These calculated values have been blurred a little, so none is exact.

Note that the approximate r²SCAN E_seg (from bulk Ge) for Sb in place of Ge or Si at the interface of Ge on Si0.25Ge0.75(001) (0.79×10¹⁴ per cm²) (remark: the alloy is an ordered stand-in) is about 0.03 eV.
Method: approximate HSE; property: interface segregation energy with respect to a bulk-like site in GaAs; structure: Cd in place of Al or Ga at the interface of Al0.5Ga0.5As on GaAs(001) (1.56×10¹⁴ per cm²); value: 0.00 eV.
The approximate HSE result for the E_seg (from bulk Ge) of the Ge/Si(111) heterostructure with an interfacial Ge or Si atom replaced by Pb (1.95×10¹⁴ per cm²) is -0.10 eV.
Q: What is the approximate r²SCAN interface segregation energy with respect to a bulk-like site in In0.25Ga0.75N for tin sitting on gallium or indium sites where the In0.25Ga0.75N layer meets the underlying GaN(0001) (2.85×10¹⁴ per cm²)? A: 0.0 eV.
System: the copper interstitial at the interface between AlAs and the GaAs(001) substrate (1.56×10¹⁴ per cm²); functional: approximate r²SCAN; interface segregation energy with respect to a bulk-like site in GaAs: -0.10 eV.
For magnesium sitting on aluminum or indium sites where the In0.5Al0.5As layer meets the underlying InP(001) (0.72×10¹⁴ per cm²), the interface segregation energy with respect to a bulk-like site in InP at the approximate r²SCAN level of theory is -0.05 eV.
We consider the Si0.5Ge0.5/Si(110) interface containing Br interstitials (1.19×10¹⁴ per cm²) (remark: another sort of site lies lower; the alloy is an ordered stand-in), for which the approximate HSE E_seg (from bulk Si) is -0.21 eV.
This section concerns O as an interstitial at the interface of Si0.5Ge0.5 on Ge(001) (1.55×10¹⁴ per cm²) (remark: the alloy is an ordered stand-in), whose interface segregation energy with respect to a bulk-like site in Si0.5Ge0.5 in approximate r²SCAN is -0.01 eV.
For reference, the approximate r²SCAN interface segregation energy with respect to a bulk-like site in GaAs for the hydrogen interstitial at the interface between In0.5Ga0.5P and the GaAs(001) substrate (1.56×10¹⁴ per cm²) is about -0.3 eV.
Approximate HSE puts the E_seg (from bulk Si) for the Si/Si0.75Ge0.25(001) heterojunction with Li incorporated interstitially at the interface (1.66×10¹⁴ per cm²) (remark: the alloy is an ordered stand-in) at about -0.05 eV.
We consider boron sitting on gallium or indium sites where the In0.25Ga0.75N layer meets the underlying GaN(0001) (2.85×10¹⁴ per cm²), for which the approximate r²SCAN interface segregation energy with respect to a bulk-like site in GaN is about -0.66 eV.
For substitutional Te on the As site at the AlAs/GaAs(001) interface (1.56×10¹⁴ per cm²), approximate HSE gives the interface segregation energy with respect to a bulk-like site in AlAs as about 0.03 eV.
As for the Ge/Si(110) heterostructure with an interfacial Ge or Si atom replaced by Be (1.59×10¹⁴ per cm²), the E_seg (from bulk Ge) with approximate HSE comes out at about 0.13 eV.
Density functional theory with approximate HSE puts the interface segregation energy with respect to a bulk-like site in Si0.75Ge0.25 for arsenic occupying Ge or Si lattice sites at the interface of Si0.75Ge0.25 on (110)-oriented silicon (1.19×10¹⁴ per cm²) (remark: the alloy is an ordered stand-in) at about 0.02 eV.
For substitutional Sb on the N site at the In0.25Ga0.75N/GaN(0001) interface (2.85×10¹⁴ per cm²), the approximate r²SCAN interface segregation energy with respect to a bulk-like site in GaN is about -0.7 eV.
Q: What is the approximate r²SCAN E_seg (from bulk Si) for the Ge/Si(110) heterostructure with an interfacial Ge or Si atom replaced by Zn (1.59×10¹⁴ per cm²)? A: about -0.9 eV.
The approximate HSE result for the interface segregation energy with respect to a bulk-like site in Si0.25Ge0.75 of Zn in place of Ge or Si at the interface of Ge on Si0.25Ge0.75(001) (1.59×10¹⁴ per cm²) (remark: the alloy is an ordered stand-in) is about -0.14 eV.
Question: For the Si0.75Ge0.25/Si(001) interface containing Cl interstitials (0.84×10¹⁴ per cm²) (remark: the alloy is an ordered stand-in), what is the interface segregation energy with respect to a bulk-like site in Si0.75Ge0.25 in approximate r²SCAN? Answer: about -0.01 eV.
